# Properties predicted by machine learning for known or invented materials

## monolayer h-BN on PtTe2
ML-r2SCAN+rVV10 with HSE06 band edges results
remark: this method failed a lab check
electron barrier: 3.2 eV

## Ti7Rh10Sn3 in Cm, (001)-oriented surface
an ML model of the study of adsorption in HSE06 (starting from r2SCAN's structures) results
adsorption energy of NH3 by HSE06: -1.0 eV

## Bi2GeSe4 in Cm, (021)-oriented surface, from the bulk band edges
ML-DFT-r2SCAN results
ionization energy: 5.1 eV

## amorphous As36Nb64
ML-r2SCAN+rVV10 results
remark: a learned potential made the glass
Young's modulus: 138 GPa

## DyNbSe4 in P2/c, (010)-oriented surface, from the bulk band edges
ML-DFT-r2SCAN results
remark: 4f levels left out
ionization energy: 5.8 eV

## amorphous Sr75Mg17Fe8 oxide
ML-r2SCAN with HSE06's shift results
remark: a learned potential made the glass; this method failed a lab check
estimated Tauc gap: 3.8 eV

## NbCa3Ga2 in P4/mmm
ML-DFT-r2SCAN results
plasma frequency: 4.1 eV

## Y2ZnIrO6 in Fm-3m, (111)-oriented surface, from the bulk band edges
ML-DFT-HSE06 results
ionization energy: 4.7 eV

## BaHf0.75Ge0.25O3/La0.5Bi0.5InO3 on Nd0.5Y0.5Sc0.25In0.75O3(001)
an ML model of a dielectric-dependent hybrid + spin-orbit coupling results
remark: this method failed a lab check
electron barrier from the first layer into the second: -0.8 eV

## Hf5Ga3/GaN(0001) metal-semiconductor junction
ML-DFT-r2SCAN results
interface energy: -0.2 J/m²

## a-Dy2Si2O7/4H-SiC gate stack
ML-r2SCAN with hybrid band edges results
remark: a learned potential made the glass; this method failed a lab check; 4f levels left out
electron barrier: 1.6 eV

## NiGa/ZnTe(001) metal-semiconductor junction
ML-DFT-r2SCAN results
interface energy: 1.0 J/m²

## Zr2Sn3Ge4 in I-4m2
ML-DFT-r2SCAN results
mean linear thermal expansion at 300 K: 12 ppm/K

## Dy6Cr2Bi3S6O5 in Cmmm
ML-DFT-r2SCAN results
plasma frequency: 2.6 eV

## Na2LiAgSe2 in Pmn2_1, neutral vacant lithium site, Li-rich
ML-DFT-r2SCAN results
formation energy: 2.5 eV

## amorphous Pb47Ti43Ba10 oxide
ML-r2SCAN+rVV10 results
remark: a learned potential made the glass
formation energy: -2.5 eV/atom

## NaErMo2O8 in I-4
ML-DFT-HSE06 results
remark: 4f levels left out
estimated band gap: 4.6 eV

## Sb2SBr4 in P1
ML-r2SCAN+rVV10 results
estimated band gap: 2.5 eV

## aluminum (Al) in P6_3/mmc, dilute solid solution of copper
ML-DFT-r2SCAN results
heat of solution from its element: 0.0 eV

## CaMgBiH in P4/nmm
ML-DFT-r2SCAN results
hole mass: 0.3 m_e

## VWNi2B2 in P321, (01-11) surface
ML-DFT-r2SCAN results
work function: 4.8 eV

## Fe(110)/1L MoSe2 contact
ML-r2SCAN+rVV10 with HSE06 band edges results
remark: this method failed a lab check
electron barrier: 0.8 eV

## CaAu11Ga in C2/m
ML-DFT-r2SCAN results
plasma frequency: 5.1 eV

## V(110)/MgGa2O4(001)
ML-r2SCAN+rVV10 results
remark: this method failed a lab check
work of separation: 2.0 J/m²